Values estimated by a neural network for possibly hypothetical materials (not calculations).

formula, method, remark, ΔVth [V]
amorphous SiO2/HfO2 gate stack with 75% U–25% W oxide dipole layer, ML-r2SCAN, a learned potential made the glass; this method failed a lab check; the HfO2 is largely crystalline, -0.257